Estimated by a model fitted to DFT

ML-estimated HSE06 run on hexagonal La2O3, nearest-neighbour configuration of Mg occupying one La site and Sb on the La sublattice (remark: shallow levels aren't counted) finished: +1/-1 level below the conduction band minimum = 2.24 eV
surrogate HSE06 run on beta-Si3N4 (space group P63/m), carbon replacing a silicon atom paired with substitutional indium on the silicon sublattice (remark: shallow levels aren't counted) finished: charge transition level (-1/-3) below the conduction band minimum = 1.12 eV
ML-estimated HSE06 run on HfZrO4 (space group Pc), nearest-neighbor pair of a H interstitial and Na in place of one Hf atom, an ordered alloy (remark: shallow levels aren't counted) finished: transition level below conduction band (0/-2) = 4.21 eV
estimated HSE06 run on quartz-type GeO2, Sc on Ge's site next to Y on Ge's site (remark: shallow levels aren't counted) finished: transition level below conduction band (+1/0) = 3.85 eV